Machine-learning estimates, not calculations

crystal  functional  remark  work of separation W_sep [J/m2]
marcasite-type OsSb2(110) covered by cubic NdSe(100)  surrogate r2SCAN+rVV10  this method failed a lab check: work of separation  1.29
ferroelectric orthorhombic HfO2(100) covered by orthorhombic K2PtS2(001)  surrogate r2SCAN+rVV10  -  0.42
tetragonal Nb5Si3(101) covered by cubic ScPt3(111)  surrogate r2SCAN+rVV10  -  4.11
CsCl-type YbIn(111) covered by B2 YAg(110)  surrogate r2SCAN+rVV10  -  2.04